Task: estimate the ML-r2SCAN result for Si7Se12S2 (I-4).
Answer: K0 8 GPa

Q: What does ML-r2SCAN give for monoclinic Sr₃La(CN₂)₂F₅ (Cm)?
A: The K0 is 77 GPa.

Task: estimate the ML-r2SCAN result for orthorhombic Hf₆Zr₃TeRh₆ (Pmm2).
Answer: K0 150 GPa

Task: estimate the ML-PBEsol result for Mg2V9Se16 (P-1).
Answer: K0 68 GPa